Task: estimate the ML-r2SCAN+rVV10 result for Ba2MnOSn [No. 123].
Answer: transport spin polarisation 6 %

Q: What does ML-r²SCAN give for CaMn2F11 [Ibam]?
A: The transport spin polarisation is 93 %.

Q: What does ML-r²SCAN give for Al5BaEu4In [No. 187]?
A: The transport spin polarisation is -25 %.

Task: estimate the ML-r²SCAN result for Mn2Co9Al [P4/mmm].
Answer: transport spin polarisation 60 %

Task: estimate the ML-r²SCAN result for Co2Ir2NiZn [No. 12].
Answer: transport spin polarisation 30 %

Q: What does ML-r²SCAN give for Fe7Hf6V16 [No. 225]?
A: The transport spin polarisation is 3 %.

Task: estimate the ML-r2SCAN+rVV10 result for As6Ca8Mn4N [No. 65].
Answer: transport spin polarisation 15 %

Task: estimate the ML-r²SCAN result for FeNbRh [No. 74].
Answer: transport spin polarisation -1 %

Q: What does ML-r²SCAN give for Au2MnPt3 [No. 65]?
A: The transport spin polarisation is 30 %.

Task: estimate the ML-r²SCAN result for B2NbV2 [No. 139].
Answer: transport spin polarisation -3 %

Task: estimate the ML-r²SCAN result for Cu2Ir3RuW3 [No. 38].
Answer: transport spin polarisation 3 %

Q: What does ML-r²SCAN give for Ge2MnTi4 [No. 140]?
A: The transport spin polarisation is 12 %.